Machine-learning estimates for real and hypothetical materials (not simulated directly).

Crystal & Space group & System & Method & Remark & Result \\
\hline
Mg8Sr2Pd9 & P1, no. 1 & - & ML-r²SCAN & - & bulk modulus B0 71 GPa \\
alpha-divanadium carbide & - & - & ML-r²SCAN & - & electron-phonon resistivity at 300 K 51 μΩ-cm \\
amorphous Ga89Hf11 oxide & - & - & ML-r²SCAN & a learned potential made the glass & low-frequency dielectric constant 12.1 \\
platinum & Im-3m, no. 229 & isolated Se solute atom & ML-r²SCAN & - & ΔH_sol (elemental solute reference) 1.40 eV \\